Estimates from a network trained on simulations (not first-principles results):

- (01-12)-oriented ScAsS3 surface (R-3, #148), from the bulk band edges: ML-DFT (r2SCAN) ionization energy 5.83 eV
- Sr2CrN3 (P-1), C on N's site: ML-r2SCAN with HSE06 band edges (remark: further charges may be stable) E(0/−) - E_VBM 1.30 eV
- Sb43Se29S28 glass: ML-r2SCAN+rVV10 (remark: a learned potential made the glass) volumetric mass density 4.76 g/cc
- (10-12)-oriented SnTi4P2S surface (P-6m2, #187): ML-RPBE H adsorption energy (RPBE) -0.67 eV
- ZrSiPtAu (I-4m2): ML-DFT (r2SCAN) incompressibility 174 GPa
- RbCeAuSe3 (Cmcm): ML-r2SCAN+rVV10 me* 34 m0
- (Lu,La)Ox-inserted amorphous SiO2/HfO2 (inserted cations: 75% Lu, 25% La): ML-DFT (r2SCAN) (remark: a learned potential made the glass; this method failed a lab check; the HfO2 is largely crystalline) Vt shift -0.348 V
- BaGa2Te4 (P21), (10-1) surface: ML-DFT (r2SCAN) r²SCAN adsorption energy of N 1.63 eV
- NpIn2KCl6 (R3, #146): ML-r2SCAN+rVV10 me* 22.6 m0
- AlAs0.875Sb0.125/Al0.5Ga0.5As0.75Sb0.25 on In0.625Al0.375As(001): ML-HSE06+SOC (remark: this method failed a lab check) VBO (first layer − the second layer) -0.33 eV
- a-Nb0.6Ge0.4O2.3–3C-SiC interface: ML-r2SCAN with hybrid band edges (remark: a learned potential made the glass; this method failed a lab check) conduction band discontinuity (barrier for electrons) 1.02 eV
- MgCs2P2O6 (P21/c, #14): ML-DD-r2SCANH with spin-orbit coupling estimated band gap 8.65 eV
- Si0.67Ca0.33O1.3N0.25 glass: ML-DFT (r2SCAN) (remark: a learned potential made the glass) formation energy per atom -2.76 eV atom⁻¹
- C12H24CaP2N6O7 (C2, #5): ML-r2SCAN+rVV10 me* 4.3 m0
- amorphous Si66Y34 oxynitride with 14% N: ML-r2SCAN+rVV10 (remark: a learned potential made the glass) elastic modulus 99 GPa
- Zr3Ti3S4O8 (P1): ML-DFT (r2SCAN) me* 1.85 m0
- CrO2(100)/orthorhombic perovskite BaTiO3(100): ML-r2SCAN+rVV10 (remark: this method failed a lab check) work of separation W_sep 1.35 J/m^2
- GaRbSe3 (C2/m, #12), C interstitial: an ML model of the study of a defect (r2SCAN+rVV10, against HSE06's band edges) (remark: further charges may be stable) formation energy of the defect with the Fermi level at mid-gap, under growth conditions that favour it 3.52 eV
- SnAg2In2Ge3O12 (C222, #21): ML-DFT (r2SCAN) me* 0.29 m0
- crystalline Ta3MoN4/a-Al2O3 gate stack: ML-DFT (r2SCAN) (remark: a learned potential made the glass) W_sep (unrelaxed) 1.06 J/m^2
- Ra2Pt3O8 (C2/m): ML-hybrid DFT (HSE06) ε_inf 4.82
- TaAu2F3 (R-3m, #166): ML-hybrid DFT (HSE06) estimated band gap 0.00 eV
- AlAuCu3 (P213, #198): ML-DFT (r2SCAN) electrical resistivity at 300 K 15.7 uOhm cm
- (001)-oriented MoCuO4 surface (P21/c, #14), from the bulk band edges: ML-r2SCAN+U ionization energy 7.97 eV